Surrogate-model predictions

F on Te's site next to Sn on Zn's site in zinc-blende ZnTe was studied in ML-HSE06, where its binding energy (Fermi level at the conduction band's bottom) equals 1 eV. Within estimated HSE06, the Cu_i-F_i complex in α-Al2O3 is found to have a binding energy of the complex formed via Cu_i(-1) + F_i(-1) → Cu_i–F_i(-2) of 0.2 eV. N substituting for C next to Se replacing a Si atom in 4H-SiC was studied in ML-estimated HSE06, where its neutral binding energy equals 1.51 eV. Substitutional Ti on the Al sublattice beside substitutional As on the N sublattice in 2H-AlN was studied in estimated HSE06, where its pair binding energy at total charge +2 equals -0.23 eV. The Be_Hf-S_O complex in monoclinic HfO2 (space group P21/c) was studied in surrogate HSE06, where its binding energy for Be_Hf(0) + S_O(+6) → Be_Hf–S_O(+6) equals 4.98 eV. Within estimated HSE06, Sn substituting for Si immediately neighbouring Zn occupying one Si site in β-Si3N4 (space group P63/m) is found to have a reaction energy gain for Sn_Si(0) + Zn_Si(0) → Sn_Si–Zn_Si(0) of 0.22 eV. Within ML-predicted HSE06, the C interstitial directly beside H at an interstitial site in B4 ZnO is found to have an energy gain upon C_i(0) + H_i(+1) → C_i–H_i(+1) of 0.91 eV. Within ML-estimated HSE06, the Sb-on-Si substitution as a nearest neighbour of an interstitial C atom in zircon-type ZrSiO4 is found to have a binding energy with pair and constituents neutral of 1.76 eV. Within ML-HSE06, a complex of substitutional silicon on the arsenic sublattice and yttrium on the boron site in zinc-blende BAs is found to have a binding energy (positive if they attract) (Si_As(-1) + Y_B(0) → Si_As–Y_B(-1)) of -0.05 eV. Substitutional Bi on the Si sublattice paired with Pd replacing a Si atom in diamond cubic Si (space group Fd-3m) was studied in ML-estimated HSE06, where its binding energy for Bi_Si(0) + Pd_Si(-1) → Bi_Si–Pd_Si(-1) equals 0.79 eV. Within ML-predicted HSE06, a complex of Si at a Ge site and an extra, interstitial Fe atom in rutile GeO2 (space group P42/mnm) is found to have a pair binding energy (Si_Ge(0) + Fe_i(+2) → Si_Ge–Fe_i(+2)) of 0.26 eV. Within estimated HSE06, Li occupying one B site as a nearest neighbour of the Mn_i defect in hexagonal BN is found to have a pair binding energy (Li_B(-2) + Mn_i(+1) → Li_B–Mn_i(-1)) of 3.76 eV. Within ML-HSE06, the Ta_La substitutional defect in the first coordination shell of the Ag-on-La substitution in rhombohedral LaAlO3 is found to have an association energy for Ag_La(-2) + Ta_La(0) → Ag_La–Ta_La(-2) of 0.26 eV. The nearest-neighbour pair of one B atom in place of a host Ga atom and the Sr_Ga substitutional defect in wurtzite GaN (space group P63mc) was studied in ML-predicted HSE06, where its binding energy for B_Ga(0) + Sr_Ga(0) → B_Ga–Sr_Ga(0) equals 1.02 eV. Be on Si's site next to K on Si's site in alpha-quartz SiO2 (space group P3221) was studied in estimated HSE06, where its binding energy associated with Be_Si(-1) + K_Si(-1) → Be_Si–K_Si(-2) equals 2.3 eV. Within estimated HSE06, the nearest-neighbour pair of substitutional Te on the Ge site and As occupying one Ge site in Ge-I is found to have a neutral complex dissociation energy of 0.29 eV. Within ML-predicted HSE06, a nearest-neighbor pair of a Cr_i interstitial and hafnium replacing a gallium atom in β-Ga2O3 (space group C2/m) is found to have a binding energy for Hf_Ga(+1) + Cr_i(+2) → Hf_Ga–Cr_i(+3) of -0.83 eV. Within ML-HSE06, the O_i defect adjacent to Ga on the O sublattice in monoclinic ZrO2 is found to have an energy released by the reaction Ga_O(+3) + O_i(-2) → Ga_O–O_i(+1) of 3.28 eV. Within ML-HSE06, interstitial Mn as a nearest neighbour of interstitial H in zinc-blende ZnS (space group F-43m) is found to have a binding energy of the pair in charge state +3 of -0.64 eV. Within ML-HSE06, a complex of interstitial vanadium and Ga substituting for La in A-La₂O₃ is found to have a binding energy ((Ga_La–vanadiumᵢ)⁺ formed from Ga_La⁰ + vanadiumᵢ⁺, positive means attraction) of 0.97 eV. Sc on the Sn sublattice in the first coordination shell of N on the O sublattice in rutile SnO2 was studied in surrogate HSE06, where its fixed-charge binding energy for N_O(+2) + Sc_Sn(0) → N_O–Sc_Sn(+2) equals 2.2 eV. Within estimated HSE06, As at a P site next to P on the In site in zinc-blende InP is found to have a pair binding energy at total charge +2 of 0.18 eV. Within estimated HSE06, C on Zr's site next to interstitial Cu in HfZrO4 (space group Pc) (an ordered alloy) is found to have a binding energy (positive if they attract) (C_Zr(0) + Cu_i(+1) → C_Zr–Cu_i(+1)) of 1.45 eV. A complex of a W_In substitution and Zr substituting for Zn in InGaZnO4 (space group P2/m) (an ordered alloy) was studied in ML-predicted HSE06, where its energy gain upon W_In(+2) + Zr_Zn(+2) → W_In–Zr_Zn(+4) equals -0.93 eV.